| crystal | symmetry | case | theory | result |
|---|---|---|---|---|
| Pd-Cu-Al compound Pd3CuAl4 | P4/mmm, No. 123 | (110) surface plane | ML-r2SCAN | work function 4.78 eV |
| Sn2AgNb15CaTe7 | Cmce, No. 64 | - | ML-r2SCAN+rVV10 | bulk modulus 68 GPa |